# Neural-network predictions for real and hypothetical materials (not calculations)

With ML-HSE06, we obtain for Ag2Mg2Mo3O12 (No. 8) a density of 4.54 g/cm³.
With ML-r2SCAN, we obtain for Ca4Ta2O9 (No. 165) a hole mass (in the ab plane) of 8.1 m_e.
With ML-r2SCAN, we obtain for Hf2PdSi2 (No. 71) a mean sound speed of 3.34 km/s.
With ML-r2SCAN, we obtain for Zr7Ta2PtRh2 (No. 123) a width of hyperbolic range of 0.000 eV.
Calculations on Ba13Zn3InAg4Pd (No. 5) with ML-r²SCAN+rVV10 yield a permittivity at 633 nm (ε2) of 8.7.
With ML-r2SCAN, we obtain for Ba2GaNbO6 (No. 166) a Debye temperature of 443 K.
Calculations on SrIn2Fe (No. 11) with ML-r2SCAN yield an interband ε2 (2 eV) of 18.4.
With ML-r2SCAN, we obtain for La2Ru3Cu (No. 166) an interband ε2 (0.75 eV) of 69.